A fitted model's guesses for known or invented materials (not simulated directly).

[ML-r²SCAN+rVV10 with HSE06 band edges] Hf3Pb2Se8 (space group C2/m), ytterbium-on-lead substitution (Yb_Pb), Δμ at the growth limit of lowest defect ΔH_f (remark: further charges may be stable): defect formation energy at mid-gap = 0.2 eV